Estimated by a model fitted to DFT

ML-r2SCAN+rVV10 gives a Pca2₁ HfO₂(110)/I23 Bi₁₂SiO₂₀(110) stack a work of separation W_sep of 1.8 J/m^2.
ML-r2SCAN+rVV10 predicts that a Pnma Ni₂Ge(001)/Pmmn Cu₃Ge(100) stack has a work of separation W_sep of 3.1 J/m^2.
ML-r2SCAN+rVV10 gives a P-3m1 SiTe₂(0001)/P4₃2₁2 ZnP₂(001) stack (remark: this method failed a lab check: work of separation) a work of separation W_sep of 0.4 J/m^2.
ML-r2SCAN+rVV10 gives a Cmc2₁ MoP₂(021)/R-3m SnSb₂Te₄(0001) stack (remark: this method failed a lab check: work of separation) a work of separation W_sep of 0.6 J/m^2.
ML-r2SCAN+rVV10 predicts that a P6₃/mmc Hf(0001)/Pnma Pd₃B(010) stack has a work of separation W_sep of 4.4 J/m^2.
ML-r2SCAN+rVV10 gives an I4₁/amd Mo₂N(001)/Fm-3m Fe₃Al(100) stack a work of separation W_sep of 5.1 J/m^2.
ML-r2SCAN+rVV10 predicts that a Pm-3m YPt₃(111)/I4₁/amd Mo₂N(001) stack has a work of separation W_sep of 3.3 J/m^2.
ML-r2SCAN+rVV10 predicts that a Fddd RuGa₂(010)/P4₂/mnm SnO₂(101) stack has a work of separation W_sep of 1.7 J/m^2.
ML-r2SCAN+rVV10 gives a P-3m1 Ni₂In₃(01-11)/C2 Ni₅Ge₃(100) stack a work of separation W_sep of 2.6 J/m^2.
ML-r2SCAN+rVV10 predicts that P63/mmc V2AlC(10-10) on I-42d CuInSe2(101) (remark: this method failed a lab check: work of separation) has a work of separation W_sep of 1.3 J/m^2.
ML-r2SCAN+rVV10 gives a P6₃/m Nb₃S₄(10-10)/Pnma LaYO₃(100) stack (remark: this method failed a lab check: work of separation) a work of separation W_sep of 1.3 J/m^2.
ML-r2SCAN+rVV10 predicts that P63/mmc Cd(10-11) on P63mc AlN(11-20) (remark: this method failed a lab check: work of separation) has a work of separation W_sep of 1.1 J/m^2.